| compound | symmetry | method | Debye temperature of the mean phonon frequency [K] |
|---|---|---|---|
| La4Ti3O12 | P-1 | ML-DFT (r2SCAN) | 631 |